Estimated by a model fitted to DFT

α-quartz SiO2 in P3221, interstitial Be next to interstitial K | ML-HSE06 | binding energy Eb for neutral defects (positive = bound): 0.84 eV
4H-SiC, pair made of aluminum incorporated on the carbon sublattice and sodium in an interstitial position | ML-estimated HSE06 | binding energy Eb for (Al(C)–Naᵢ)[0] from Al(C)[−] + Naᵢ[+] (positive = bound): 0.84 eV